# Learned estimates of DFT results

Rb2Te [Pnma]
functional: ML-r²SCAN
ε∞ (r2SCAN): 3.67

LiZnTiNbO₆ [Pc, No. 7]
functional: ML-HSE06
clamped-ion dielectric permittivity ε(∞): 4.76

Hf3N4 [Fd-3m]
functional: ML-r²SCAN
clamped-ion dielectric permittivity ε(∞): 8.1

Ba₃Ti₂O₇ [Cmc2₁, No. 36]
functional: ML-HSEsol
clamped-ion dielectric permittivity ε(∞): 4.59

CaBeSe2 [I-42d]
functional: ML-HSE06
clamped-ion dielectric permittivity ε(∞): 5.10

BaAg₂Se₂ [I4₁/amd, No. 141]
functional: ML-HSE06
clamped-ion dielectric permittivity ε(∞): 5.59

Mg2NbN3 [P4/nmm]
functional: ML-r²SCAN
ε∞ (r2SCAN): 7.02

NaLaTiO₄ [Pbcm, No. 57]
functional: ML-HSE06
clamped-ion dielectric permittivity ε(∞): 4.01

BaSnTeO₆ [P-31c, No. 163]
functional: ML-r²SCAN
ε∞ (r2SCAN): 3.23

MgCrSF₅ [R3m, No. 160]
functional: ML-HSE06
clamped-ion dielectric permittivity ε(∞): 2.54

K₂BiNi₃O₈ [P2₁/c, No. 14]
functional: ML-HSE06, on the structure from r2SCAN+U
clamped-ion dielectric permittivity ε(∞): 4.70

Sr₄La₂Fe₂Ga₂O₁₃ [Cmmm, No. 65]
functional: ML-HSE06
clamped-ion dielectric permittivity ε(∞): 4.25

NbSn4Bi4Sb3O24 [P-6m2]
functional: ML-HSE06
clamped-ion dielectric permittivity ε(∞): 4.58

CuLu₂O₄ [Pnma, No. 62]
functional: ML-HSE06
clamped-ion dielectric permittivity ε(∞): 3.98

InGa₃S₅ [P2₁, No. 4]
functional: ML-HSE06
clamped-ion dielectric permittivity ε(∞): 5.81

Cs₆Sr₂Al₇Ag₃As₁₀ [Ibam, No. 72]
functional: ML-r²SCAN
ε∞ (r2SCAN): 7.78